- CaZr3Cu5Rh4Au8 [#146]: ML-r2SCAN estimated band gap with spin-orbit coupling 0.00 eV
- FrYMgCl6 [#82]: ML-HSE06 estimated band gap with spin-orbit coupling 6.25 eV
- LaZrAu4Zn2 [#166]: ML-r2SCAN estimated band gap with spin-orbit coupling 0.00 eV
- La2CuPtO6 [#12]: ML-r2SCAN estimated band gap with spin-orbit coupling 0.76 eV
- CsK3MgBr6 [R-3c]: ML-HSE06 estimated band gap with spin-orbit coupling 5.22 eV
- BiInSCl4 [I-4]: ML-r2SCAN+rVV10 estimated band gap with spin-orbit coupling 2.50 eV
- KHf2S4 [#12]: ML-r2SCAN estimated band gap with spin-orbit coupling 0.00 eV
- Sr2Pd4Sn3Ag [P-4m2]: ML-r2SCAN estimated band gap with spin-orbit coupling 0.00 eV
- Y5Nb2Zn4SnAu [#216]: ML-r2SCAN estimated band gap with spin-orbit coupling 0.00 eV
- RbHMo2O7 [#14]: ML-HSE06 estimated band gap with spin-orbit coupling 4.67 eV
- LiCu9Mg5Si5Te20 [#82]: ML-HSE06 estimated band gap with spin-orbit coupling 1.53 eV
- Al31Ge16BS16 [Pc]: ML-HSE06 estimated band gap with spin-orbit coupling 1.56 eV
- Fe2PaHfCl6 [#1]: ML-r2SCAN+U estimated band gap with spin-orbit coupling 0.64 eV
- ThWO4(SO3) [P21/c]: ML-HSE06 estimated band gap with spin-orbit coupling 4.07 eV
- sodium antimonite [#14]: ML-r2SCAN+rVV10 estimated band gap with spin-orbit coupling 2.87 eV
- Ga8Bi2Te11Pb4 [I4/mcm]: ML-r2SCAN+rVV10 estimated band gap with spin-orbit coupling 0.37 eV